1. monoclinic AgTi2C (P21/m, #11), V(C)⁰ center, C-rich: ML-DFT (r2SCAN) E_form 2.99 eV
2. rhombohedral Hf8C4N (R-3m, #166), V(N)⁰ center, N-rich: ML-DFT (r2SCAN) E_form 3.94 eV
3. N5MgSi (P4/mmm), neutral N vacancy, N-rich: ML-DFT (r2SCAN) E_form -0.04 eV
4. orthorhombic Al2Sr2O5 (Pbca, #61), V(O)⁰ center, O-rich: ML-DFT (r2SCAN) E_form 6.44 eV